Estimates, from a fitted model

Columns: ML-estimated heat of formation [eV/atom]; ML-estimated highest Raman-active frequency [THz]
LiCN2O5, -0.70 63
PS2, -0.31 19
MgCuGa2, -0.19 8.1
Rb2PdI4, -1.1 5.9
TbGaO3, -3.1 20
MgSe0.19S0.81, -1.7 9.7
Co2Zn (space group I4/mmm), -0.05 8.3
Hf2Co, -0.35 6.1
KMn3NO5, -1.6 29
Na2TeW5O16, -2.1 30
Rb3Co2HF8, -2.6 27
Mg3P, -0.45 9.2
CeC, -0.47 20
Fe7Li5Rb2S14, -0.9 13
Mo3.4Pt0.6, -0.06 8.6
Mn13Ge4, -0.14 7.9
LuGaO3, -3.1 21
Ca4Al6CrO16, -3.2 29
GeCu2, -0.03 7.3
Rh2Si, -0.72 11
NaSb2 (space group C2/m), -0.25 5.6
EuFe3B4O12, -2.4 40
Ge3Na2S6, -0.75 12
Nb5O3, -1.7 16
Co0.5Ni0.5O2, -0.9 22
PrRh0.92Co0.08O3, -2.4 19
Cd2Mg11, -0.04 8.0
Fe0.41V1.59O3, -2.4 21
NiPbS3 (space group R-3c), -0.39 12
Tm3Te3Mo3Au2, -0.70 7.1
Ba2Bi3Pd5, -0.67 4.8
ZrRu3, -0.30 6.6